Crystal, Symmetry, System, Functional, Remark, Result
hexagonal Ba8Ca9Si6Hg12Ir2, No. 187, -, ML-r²SCAN, -, heat of formation -0.52 eV atom⁻¹
rhombohedral CaTaV2Ga2O11, No. 148, "Ca and V on each other's sites, charge: 0", ML-r²SCAN, -, E_f (close antisite pair) 3.15 eV
BaTm2Se4, Pnma, "(100) surface, from the bulk band edges", ML-r2SCAN+rVV10, 4f levels left out, ionisation energy 4.37 eV
SrHf0.25Ge0.75O3/SrHfO3 on KTaO3(001), -, -, an ML model of a dielectric-dependent hybrid with spin–orbit coupling, this method failed a lab check, CBM of SrHfO3 relative to SrHf0.25Ge0.75O3 1.60 eV